Learned estimates of DFT results (not first-principles results):

ML-r²SCAN gives Ca3Mg9Co2 (space group Immm) a Drude plasma frequency of 3.28 eV. ML-r²SCAN predicts that Ba2SrIn (space group P4/mmm) has a Drude plasma frequency of 2.54 eV. ML-r²SCAN predicts that Mg2Hf2Rh3 (space group R-3m) has a Drude plasma frequency of 4.14 eV. ML-r²SCAN gives LaIr2Ca2B (space group P4/mmm) a Drude plasma frequency of 3.27 eV. ML-r²SCAN gives La6RhGe2 (space group P-62m) a Drude plasma frequency of 1.95 eV. ML-r²SCAN gives TaCu5Ag4 (space group P4/mmm) a Drude plasma frequency of 6.22 eV. ML-r²SCAN predicts that BaMg2Ni9 (space group R-3m) has a Drude plasma frequency of 3.04 eV. ML-r²SCAN predicts that Ac4P3Se (space group Cmmm) has a Drude plasma frequency of 3.43 eV. ML-r²SCAN predicts that LaNi2Rh3 (space group I-42m) has a Drude plasma frequency of 3.43 eV. ML-r²SCAN gives Zr2Si4Ni3Pt3 (space group C2/m) a Drude plasma frequency of 2.79 eV. ML-r²SCAN, from the Fermi surface predicts that Ta2VMoW2C6 (space group P-4m2) has a mean intraband plasma frequency of 4.74 eV. ML-r²SCAN predicts that Mg4Pd7Sb4 (space group P2/m) has a Drude plasma frequency of 3.66 eV. ML-r²SCAN gives Zr9Nb2Ga2Ni (space group Pmn21) a Drude plasma frequency of 2.20 eV. ML-r²SCAN gives Li3ThPd2 (space group P-3m1) a Drude plasma frequency of 3.66 eV. ML-r²SCAN gives La7Y4ScCo16 (space group P-1) a Drude plasma frequency of 1.44 eV. ML-r²SCAN predicts that YCoGeH (space group P4/nmm) has a Drude plasma frequency of 3.28 eV. ML-r²SCAN gives Nb2CMg2 (space group P4/mbm) a Drude plasma frequency of 3.16 eV. ML-r²SCAN predicts that Mg2AgGe (space group P4/mmm) has a Drude plasma frequency of 8.10 eV. ML-r²SCAN gives YAu2Ga (space group P63/mmc) a Drude plasma frequency of 4.98 eV. ML-r²SCAN gives BaCu2Zr (space group R-3m) a Drude plasma frequency of 3.21 eV. ML-r²SCAN predicts that Mg2Pd3Ga (space group P-3m1) has a Drude plasma frequency of 6.99 eV. ML-r²SCAN+rVV10 gives AgNb2Te4 (space group Pm) a Drude plasma frequency of 2.09 eV. ML-r²SCAN gives Sr2Ni4AlGe3 (space group P-4m2) a Drude plasma frequency of 4.38 eV. ML-r²SCAN gives MgPt4Si8 (space group I4/mmm) a Drude plasma frequency of 3.87 eV. ML-r²SCAN predicts that SrLaGa3 (space group Cmcm) has a Drude plasma frequency of 2.49 eV. ML-r²SCAN, from the Fermi surface predicts that Hf3Nb3C4N2 (space group I4mm) has a mean intraband plasma frequency of 5.35 eV. ML-r²SCAN gives Sc6Ta3In (space group P21/m) a Drude plasma frequency of 1.61 eV. ML-r²SCAN predicts that BaCuGe3 (space group I4mm) has a Drude plasma frequency of 5.11 eV. ML-r²SCAN gives Sr3Mg7Au4 (space group C2/m) a Drude plasma frequency of 3.98 eV. ML-r²SCAN predicts that La3As2Zn3 (space group Cmcm) has a Drude plasma frequency of 2.14 eV. ML-r²SCAN predicts that Sc4Ir2Ag (space group R-3m) has a Drude plasma frequency of 3.70 eV. ML-r²SCAN, from the Fermi surface gives Hf4AlC3 (space group P63/mmc) a mean intraband plasma frequency of 3.39 eV.